Neural-network predictions for known or invented materials (not calculations).

According to ML-r2SCAN on a learned potential's paths, Np diffusion via vacancies in Ba2NpRhS6 in P1, #1 (ion charge: 1, path: the easiest) has a migration barrier of 1.95 eV.

At the ML model of a learned potential level, non-crystalline Si0.58La0.22Ta0.2OxNy (N/(N+O) = 0.27) shows a density of 4.74 g/cm³.